{"compound": "amorphous Te-Ge-Ga (30 at.% Ge and 27 at.% Ga, balance Te)", "method": "ML-r2SCAN+rVV10", "remark": "a learned potential made the glass", "density [g/cm³]": 5.39}
{"compound": "Pd₈SiP₂(123) surface", "space_group": "Immm", "method": "ML-DFT (r2SCAN)", "adsorption energy of S by r2SCAN [eV]": -1.33}
{"compound": "Sc5As3Se4O2", "space_group": "P-31m", "method": "ML-hybrid DFT (HSE06)", "predicted band gap [eV]": 0.00}
{"compound": "monolayer BiOI on HfTe2", "method": "ML-r2SCAN+rVV10", "unrelaxed work of separation [J/m²]": 0.21}
{"compound": "Li₁₂Tl₃Si₂BiO₁₈", "space_group": "P-1", "method": "ML-DFT (r2SCAN)", "hole mass [m_e]": 5.8}
{"compound": "monolayer HfSe2 on ZrN(100)", "method": "ML-r2SCAN+rVV10 with HSE06 band edges", "remark": "this method failed a lab check", "electron barrier [eV]": 0.13}
{"compound": "cubic SrTiO₃(100) grown on cubic Si(110), coincidence cell 2", "method": "ML-r2SCAN+rVV10 with HSE06 band edges", "valence offset (film less substrate) [eV]": -2.46}
{"compound": "Hg0.25Zn0.75S/In0.375Ga0.625As0.9375Sb0.0625 on AlP0.625Sb0.375(001)", "method": "ML-HSE06 + SOC", "remark": "this method failed a lab check", "electron barrier from the first layer into the second [eV]": -0.12}